Estimated by a model fitted to DFT

| crystal | theory | remark | W_sep [J/m²] |
|---|---|---|---|
| Pm-3m BaSnO3(100) on Fdd2 Sr3P4(100) | surrogate r²SCAN+rVV10 | - | 2.04 |
| cubic LaPt2(111)/CsCl-type LiTl(110) stack | surrogate r²SCAN+rVV10 | - | 1.89 |
| L12 VIr3(111)/tetragonal CoPt(100) stack | surrogate r²SCAN+rVV10 | - | 4.55 |
| Ce(001)/Mo2C(110) interface | surrogate r²SCAN+rVV10 | this method has passed no lab check, and failed one on pairs that react | 3.95 |